Estimates, from a fitted model

# ML-estimated low-frequency dielectric constant; ML-estimated atomic volume [Å³]
gadolinium tantalum titanium sulfide (GdTaTiS6) (#62), 38.7 20.8
CaHoBO4, 11.4 12.54
strontium neodymium niobium oxide (Sr2NdNbO6), 30.7 14.60
praseodymium indium selenide (PrInSe3), 20.7 25.8
thallium cobalt fluoride (TlCoF3), 11.1 14.18
Br6Cd6Cs2O13Se4, 8.5 21.0
iridium tantalum oxide (IrTaO4), 18.9 11.23
Ba0.3Sr0.7ZrO3, 42.4 14.13